# Properties predicted by machine learning for possibly hypothetical materials

[ML-r2SCAN meta-GGA] SrYMgTaO6 (P21), (101)-oriented surface: ionization potential = 5.1 eV
[ML-r2SCAN meta-GGA] amorphous Zr42Se43P15 (remark: a learned potential made the glass): dielectric constant κ (static) = 21
[an ML model of the study of a defect (r2SCAN+rVV10, against HSE06's band edges)] GaTe (C2/m), chlorine interstitial defect (remark: further charges may be stable): E_form (mid-gap Fermi level, growth conditions favoring the defect) = 1.6 eV
[ML-r2SCAN meta-GGA] BaSrLaBi2 (Cc), (010)-oriented surface: vacuum work function = 2.7 eV